Machine-learning estimates for real and hypothetical materials:

Cs6I5Br [C2/m] / ML-DFT-HSE06 / predicted band gap E$_g$: 5.0 eV
CuInSeS [Cc] / an ML model of an optimally tuned hybrid with spin-orbit coupling / predicted band gap E$_g$: 1.0 eV
C$_{13}$H$_{14}$O$_4$ [Pca2$_1$] / ML-DFT-HSE06 / predicted band gap E$_g$: 4.3 eV
Y$_4$RhBr$_5$ [C2/m] / ML-DFT-HSE06 / predicted band gap E$_g$: 0.0 eV
Ba$_5$Al$_2$Te$_4$Se$_4$ [P1] / ML-GW (G₀W₀@r2SCAN) / predicted band gap E$_g$: 3.5 eV
TlCo3Se5 [C2/m] / ML-DFT-HSE06 / predicted band gap E$_g$: 0.1 eV
AgZn$_2$YTe$_4$ [Pnn2] / ML-DFT-HSE06 / predicted band gap E$_g$: 1.7 eV
GeS$_2$ [Pa$\bar{3}$] / ML-DFT-HSE06 / predicted band gap E$_g$: 0.0 eV
ScSeS [Cmcm] / ML-DFT-HSE06 / predicted band gap E$_g$: 0.5 eV
RaH$_2$ [I23] / ML-DFT-HSE06 / predicted band gap E$_g$: 3.4 eV
Ir$_2$RhSe$_2$ [P$\bar{1}$] / ML-DFT-HSE06 / predicted band gap E$_g$: 0.0 eV
ordered Cd$_{0.5}$Zn$_{0.5}$Se$_2$ [P2$_1$/c] / ML-HSEsol / predicted band gap E$_g$: 1.6 eV
K4AuBrCl2 [P2/m] / ML-DFT-HSE06 / predicted band gap E$_g$: 4.0 eV
NaAc$_3$Mn$_2$O$_9$ [P1] / ML-DFT-HSE06 / predicted band gap E$_g$: 3.2 eV
BaCu$_2$O$_4$ [C2/m] / ML-DFT-HSE06 / predicted band gap E$_g$: 2.6 eV
Eu2O2(SO4) [C2/c] / ML-DFT-HSE06 / predicted band gap E$_g$: 3.2 eV